Machine-learning estimates for possibly hypothetical materials (not calculations).

When Si0.96875Sn0.03125/Si0.125Ge0.875 on Si0.25Ge0.75(001) is calculated with ML-HSE06+SOC (remark: this method failed a lab check), the conduction band offset E_c(Si0.125Ge0.875) − E_c(Si0.96875Sn0.03125) is 0.69 eV.

We ran ML-HSE06+SOC on the AlAs0.5Sb0.5–Al0.5625Ga0.4375As0.25Sb0.75 heterointerface grown on InP(001) (remark: this method failed a lab check) and found that its conduction band offset E_c(Al0.5625Ga0.4375As0.25Sb0.75) − E_c(AlAs0.5Sb0.5) is 0.15 eV.

We ran ML-HSE06+SOC on the In0.5Al0.1875Ga0.3125As–In0.125Al0.875Sb heterointerface grown on InSb(001) (remark: this method failed a lab check) and found that its conduction band offset E_c(In0.125Al0.875Sb) − E_c(In0.5Al0.1875Ga0.3125As) is 1.30 eV.

We ran ML-HSE06+SOC on Al0.4375Ga0.5625As/Si0.6875Ge0.28125Sn0.03125 on AlAs(001) (remark: this method failed a lab check) and found that its conduction band offset E_c(Si0.6875Ge0.28125Sn0.03125) − E_c(Al0.4375Ga0.5625As) is -0.61 eV.

When the In0.3125Ga0.6875As–Al0.625Ga0.375As heterointerface grown on ZnSe0.9375Te0.0625(001) is calculated with ML-HSE06+SOC (remark: this method failed a lab check), the conduction band offset E_c(Al0.625Ga0.375As) − E_c(In0.3125Ga0.6875As) is 0.65 eV.

When the Si0.09375Ge0.90625–In0.3125Al0.6875As0.5P0.5 heterointerface grown on Ge(001) is calculated with ML-HSE06+SOC (remark: this method failed a lab check), the conduction band offset E_c(In0.3125Al0.6875As0.5P0.5) − E_c(Si0.09375Ge0.90625) is 0.06 eV.

We ran ML-HSE06+SOC on Zn0.8125Cd0.1875Se/In0.3125Al0.6875As on In0.8125Ga0.1875P(001) (remark: this method failed a lab check) and found that its conduction band offset E_c(In0.3125Al0.6875As) − E_c(Zn0.8125Cd0.1875Se) is 0.46 eV.

We ran ML-HSE06+SOC on the Si0.59375Ge0.40625–Si0.25Ge0.75 heterointerface grown on Si0.59Ge0.41(001) (remark: this method failed a lab check) and found that its conduction band offset E_c(Si0.25Ge0.75) − E_c(Si0.59375Ge0.40625) is 0.19 eV.

We ran ML-HSE06+SOC on the In0.125Ga0.875As–In0.25Al0.75P heterointerface grown on GaAs(001) (remark: this method failed a lab check) and found that its conduction band offset E_c(In0.25Al0.75P) − E_c(In0.125Ga0.875As) is 0.08 eV.

We ran ML-HSE06+SOC on the In0.875Ga0.125As–In0.8125Al0.1875As heterointerface grown on GaSb(110) (remark: this method failed a lab check) and found that its conduction band offset E_c(In0.8125Al0.1875As) − E_c(In0.875Ga0.125As) is 0.22 eV.

We ran ML-HSE06+SOC on InP/GaAs0.8125Sb0.1875 on InP(001) (remark: this method failed a lab check) and found that its conduction band offset E_c(GaAs0.8125Sb0.1875) − E_c(InP) is -0.09 eV.

We ran ML-HSE06+SOC on the Si0.5625Ge0.3125Sn0.125–Si0.5Ge0.5 heterointerface grown on Si0.75Ge0.25(110) (remark: this method failed a lab check) and found that its conduction band offset E_c(Si0.5Ge0.5) − E_c(Si0.5625Ge0.3125Sn0.125) is 0.24 eV.

We ran ML-HSE06+SOC on Hg0.625Mg0.375Se/In0.3125Ga0.6875As0.25Sb0.75 on Zn0.125Cd0.875Se(001) (remark: this method failed a lab check) and found that its conduction band offset E_c(In0.3125Ga0.6875As0.25Sb0.75) − E_c(Hg0.625Mg0.375Se) is 0.57 eV.

When the Si0.90625Ge0.09375–Ge0.90625Sn0.09375 heterointerface grown on Si0.75Ge0.25(001) is calculated with ML-HSE06+SOC (remark: this method failed a lab check), the conduction band offset E_c(Ge0.90625Sn0.09375) − E_c(Si0.90625Ge0.09375) is 0.38 eV.

When the InAs0.6875P0.3125–AlAs heterointerface grown on InP(001) is calculated with ML-HSE06+SOC (remark: this method failed a lab check), the conduction band offset E_c(AlAs) − E_c(InAs0.6875P0.3125) is 0.65 eV.

When the In0.875Ga0.125As–In0.3125Al0.6875As heterointerface grown on InP(110) is calculated with ML-HSE06+SOC (remark: this method failed a lab check), the conduction band offset E_c(In0.3125Al0.6875As) − E_c(In0.875Ga0.125As) is 0.80 eV.

When the Zn0.125Cd0.875S0.25Se0.75–GaAs0.875Sb0.125 heterointerface grown on InP(001) is calculated with ML-HSE06+SOC (remark: this method failed a lab check), the conduction band offset E_c(GaAs0.875Sb0.125) − E_c(Zn0.125Cd0.875S0.25Se0.75) is 0.18 eV.

We ran ML-HSE06+SOC on the GaAs–In0.3125Al0.6875As0.375P0.625 heterointerface grown on Zn0.5625Cd0.4375S(001) (remark: this method failed a lab check) and found that its conduction band offset E_c(In0.3125Al0.6875As0.375P0.625) − E_c(GaAs) is 0.01 eV.

When the Si–In0.625Al0.375P heterointerface grown on GaAs(110) is calculated with ML-HSE06+SOC (remark: this method failed a lab check), the conduction band offset E_c(In0.625Al0.375P) − E_c(Si) is 0.52 eV.

When the In0.6875Al0.0625Ga0.25As–In0.5625Al0.4375P heterointerface grown on InP(001) is calculated with ML-HSE06+SOC (remark: this method failed a lab check), the conduction band offset E_c(In0.5625Al0.4375P) − E_c(In0.6875Al0.0625Ga0.25As) is 0.73 eV.

We ran ML-HSE06+SOC on Al0.75Ga0.25As0.3125P0.6875/GaAs0.375P0.625 on In0.0625Al0.8125Ga0.125As0.9375Sb0.0625(001) (remark: this method failed a lab check) and found that its conduction band offset E_c(GaAs0.375P0.625) − E_c(Al0.75Ga0.25As0.3125P0.6875) is 0.24 eV.

We ran ML-HSE06+SOC on the In0.25Al0.75Sb–GaSb heterointerface grown on InAs(001) (remark: this method failed a lab check) and found that its conduction band offset E_c(GaSb) − E_c(In0.25Al0.75Sb) is -0.38 eV.

When GaAs0.125P0.875/Zn0.375Cd0.25Mg0.375S on GaAs(001) is calculated with ML-HSE06+SOC (remark: this method failed a lab check), the conduction band offset E_c(Zn0.375Cd0.25Mg0.375S) − E_c(GaAs0.125P0.875) is -0.04 eV.

When InAs0.8125Sb0.1875/MgS on InAs(110) is calculated with ML-HSE06+SOC (remark: this method failed a lab check), the conduction band offset E_c(MgS) − E_c(InAs0.8125Sb0.1875) is 1.08 eV.